Surrogate-model predictions

Ti6O(0001)/SrO(100) | ML-estimated r2SCAN+rVV10 (remark: this method failed a lab check: work of separation) | separation work: 1.28 J/m^2
Fm-3m VH2(111) on Pnma SrCaGe(100) | ML-estimated r2SCAN+rVV10 (remark: this method failed a lab check: work of separation) | separation work: 0.86 J/m^2
WB2(10-12)/YPO4(110) | ML-estimated r2SCAN+rVV10 (remark: this method failed a lab check: work of separation) | separation work: 0.95 J/m^2
TbMg(100)/NaBr(110) | ML-estimated r2SCAN+rVV10 (remark: this method failed a lab check: work of separation) | separation work: 0.79 J/m^2
Be(0001)/CuSe2(101) | ML-estimated r2SCAN+rVV10 | separation work: 1.27 J/m^2
ScPt3(110)/YPt2(110) | ML-estimated r2SCAN+rVV10 | separation work: 4.41 J/m^2
MgO(100)/AlTaO4(010) | ML-estimated r2SCAN+rVV10 | separation work: 1.1 J/m^2
Pt2Si3(0001)/BaO(100) | ML-estimated r2SCAN+rVV10 (remark: this method failed a lab check: work of separation) | separation work: 1.49 J/m^2
Ccce AuSn4(010) on P42/ncm AuI(001) | ML-estimated r2SCAN+rVV10 (remark: this method failed a lab check: work of separation) | separation work: 0.23 J/m^2
PrB6(111)/CsF(100) | ML-estimated r2SCAN+rVV10 (remark: this method failed a lab check: work of separation) | separation work: 0.44 J/m^2
HfN(100)/NbAs(001) | ML-estimated r2SCAN+rVV10 | separation work: 2.9 J/m^2
Fm-3m Co2MnSi(211) on Pm-3m SrTiO3(100) | ML-estimated r2SCAN+rVV10 (remark: this method failed a lab check: work of separation) | separation work: 1.69 J/m^2
WB(001)/Li2Te(110) | ML-estimated r2SCAN+rVV10 (remark: this method failed a lab check: work of separation) | separation work: 0.95 J/m^2
ThTe(110)/K(100) | ML-estimated r2SCAN+rVV10 | separation work: 0.46 J/m^2
TiTc(100)/cubic ZnS(110) | ML-estimated r2SCAN+rVV10 (remark: this method failed a lab check: work of separation) | separation work: 2.3 J/m^2
C2/m SrBi2O4(100) on Imma SiB3(010) | ML-estimated r2SCAN+rVV10 | separation work: 0.98 J/m^2
InP(110)/MgTe2O5(110) | ML-estimated r2SCAN+rVV10 | separation work: 0.58 J/m^2
Ga2Se3(010)/ZnSe(100) | ML-estimated r2SCAN+rVV10 | separation work: 0.49 J/m^2
KLaTe2(0001)/CaO(100) | ML-estimated r2SCAN+rVV10 | separation work: 0.25 J/m^2
interface between Sb(0001) and La-terminated La2SiO5(010) (X1 oxyorthosilicate type) | ML-estimated r2SCAN+rVV10 (remark: this method failed a lab check: a work of adhesion's change between two substrates) | ideal work of separation (W_sep): 0.41 J/m^2
Cmcm BaPd(010) on R-3m Ba2PCl(10-14) | ML-estimated r2SCAN+rVV10 (remark: this method failed a lab check: work of separation) | separation work: 0.75 J/m^2
Ti3AlC(100)/PbTe(100) | ML-estimated r2SCAN+rVV10 (remark: this method failed a lab check: work of separation) | separation work: 1.55 J/m^2
Sb(0001)/Co2Si(101) | ML-estimated r2SCAN+rVV10 | separation work: 1.98 J/m^2
V5Si3(101)/YbIn(111) | ML-estimated r2SCAN+rVV10 | separation work: 2.84 J/m^2
TiAl3(112)/NdZn(110) | ML-estimated r2SCAN+rVV10 | separation work: 2.41 J/m^2
Pd2B(010)/Ge(110) | ML-estimated r2SCAN+rVV10 (remark: this method failed a lab check: work of separation) | separation work: 2.4 J/m^2
Au(100)/Li3TaO4(001) | ML-estimated r2SCAN+rVV10 (remark: this method failed a lab check: work of separation) | separation work: 0.8 J/m^2
c-BN(110)/Sn2S3(001) | ML-estimated r2SCAN+rVV10 | separation work: 0.37 J/m^2
P-3m1 SiTe2(10-10) on Fm-3m NaBr(110) | ML-estimated r2SCAN+rVV10 (remark: this method failed a lab check: work of separation) | separation work: 0.14 J/m^2
Pnma Ru2Si(001) on Im-3m Nb(111) | ML-estimated r2SCAN+rVV10 | separation work: 5.29 J/m^2
P63/mmc Ru(10-11) on I4/mcm CoSn2(101) | ML-estimated r2SCAN+rVV10 | separation work: 3.82 J/m^2
Ti2O(10-10)/Li(100) | ML-estimated r2SCAN+rVV10 | separation work: 1.91 J/m^2